crystal  functional  density [g/cm³]
Si0.58Mg0.35Ti0.07O1.65 glass  an ML model of a learned potential  2.53
amorphous As40Te39Se21  an ML model of a learned potential  5.00
amorphous Si97Y3 oxide  an ML model of a learned potential  2.26
amorphous Sb16Si6Te78  an ML model of a learned potential  5.72
Al0.4Si0.29La0.17Y0.14O1.645 glass  an ML model of a learned potential  3.76
Si0.25As0.11Sb0.1S0.54 glass  an ML model of a learned potential  2.38
Ge0.15Si0.05Te0.8 glass  an ML model of a learned potential  5.26
Si0.21Se0.22S0.57 glass  an ML model of a learned potential  2.20
Al0.68Si0.18Y0.14O1.59 glass  an ML model of a learned potential  3.17
Si0.08Sb0.26Te0.18Se0.48 glass  an ML model of a learned potential  4.85
Ge0.23Se0.56S0.21 glass  an ML model of a learned potential  3.47
Al0.45La0.37Si0.18O1.59 glass  an ML model of a learned potential  4.28
TiSiOxNy glass (Ti:Si = 51:49, O:N = 95:5)  an ML model of a learned potential  3.06
Ge0.16Sb0.19Te0.54S0.11 glass  an ML model of a learned potential  5.36
Ge0.14Te0.15S0.71 glass  an ML model of a learned potential  2.94
Si0.49Al0.43Ti0.08O1.785 glass  an ML model of a learned potential  2.48